Estimated by a model fitted to DFT

Crystal	Space group	System	Functional	Result
CuAu-I ordered InGaAs2	-	substitutional Mn on the In site next to interstitial As, an ordered alloy	ML-estimated HSE06	reaction energy gain for Mn_In(-1) + As_i(+1) → Mn_In–As_i(0) 1.12 eV
zinc-blende GaSb	F-43m	one Zn atom in place of a host Ga atom in the first coordination shell of an extra Li atom between lattice sites	ML-HSE06	binding energy (positive if they attract) (between neutral defects) 1.08 eV
bulk hexagonal BN	-	interstitial Ni atom next to the Ni_i defect	ML-estimated HSE06	binding energy (positive if they attract) (Ni_i(+1) + Ni_i(+1) → Ni_i–Ni_i(+2)) -0.57 eV
GaN	-	complex formed by a vanadium interstitial defect and a Cr interstitial defect	ML-predicted hybrid DFT (HSE06)	pairing energy (Cr_i^{0} + vanadium_i^{+} -> (Cr_i–vanadium_i)^{+}, isolated defects minus complex) 1.32 eV
low quartz (SiO2)	-	Lu on the Si site beside a C_O substitution	surrogate HSE06	binding energy of the -1 complex -0.12 eV
fluorite CaF2	-	substitutional Na on the Ca site as a nearest neighbour of Si on the Ca sublattice	estimated HSE06	binding energy associated with Na_Ca(-1) + Si_Ca(0) → Na_Ca–Si_Ca(-1) 0.22 eV
α-Al2O3	R-3c	O_i defect directly beside the C-on-O substitution	ML-predicted HSE06	binding energy evaluated at the valence band's top 0.94 eV
monoclinic HfO2	P21/c	Be on Hf's site next to interstitial vanadium (V, which isn't a vacancy)	estimated HSE06	binding energy (positive if they attract) (Fermi level at the host's own trapped hole's level) 1.19 eV
zinc-blende ZnTe	-	Si substituting for Zn adjacent to the Br_Te substitutional defect	ML-HSE06	binding energy for all-neutral constituents 1.01 eV
ceria (CeO2)	-	Na_Ce-Sc_Ce complex	surrogate HSE06	binding energy (positive if they attract) (between neutral defects) 1.07 eV
zinc-blende ZnS	-	Li on Zn's site next to interstitial O	surrogate HSE06	binding energy (positive if they attract) (Li_Zn(-1) + O_i(-2) → Li_Zn–O_i(-3)) -0.78 eV
HfZrO4	Pc	Zr-on-O substitution and substitutional Mg on the Zr site side by side, an ordered alloy	ML-HSE06	binding energy (attraction positive) for Mg_Zr(-2) + Zr_O(-2) → Mg_Zr–Zr_O(-4) -0.16 eV
cubic Sc2O3	Ia-3	first-neighbour pair formed by Hf substituting for Sc and one P atom in place of a host O atom	estimated HSE06	binding energy when E_F lies at the conduction band's bottom 0.45 eV
zircon (ZrSiO4)	-	first-neighbour pair formed by the Sr-on-Zr substitution and the N_O substitutional defect	estimated HSE06	reaction energy gain for N_O(+4) + Sr_Zr(0) → N_O–Sr_Zr(+4) 2.73 eV
4H-SiC	P63mc	nearest-neighbor pair of an extra, interstitial chromium atom and magnesium on the silicon site	surrogate HSE06	binding energy when E_F lies at mid-gap 2.27 eV
diamond	-	N_i-Na_i complex	ML-predicted HSE06	binding energy of the neutral pair 4.64 eV